Approximate values from a learned model.

When a Na$_{3}$AuGe$_{5}$(21$\bar{3}$1) slab [P$\bar{6}$2m] is calculated with ML-r2SCAN+rVV10, the workfunction is 3.68 eV.
When amorphous Hf54B35Mg11 oxide is calculated with ML-r2SCAN meta-GGA (remark: a learned potential made the glass), the zero-frequency dielectric constant is 12.9.
When a LaHf$_{6}$BiN$_{4}$O$_{9}$(010) slab [C222] is calculated with ML-DFT (PBEsol), the surface energy is 1.07 J/m2.
We ran ML-r2SCAN+rVV10 on C10H8Br2N2SPb [C2] and found that its predicted bandgap is 2.35 eV.